ML-DFT (r2SCAN) gives SrMgRu2O8 (R-3) a hole mass of 12.8 m_e.
ML-DFT (r2SCAN) predicts that Ca1 F8 Y2 (C2/m, No. 12) has a hole mass of 5.7 m_e.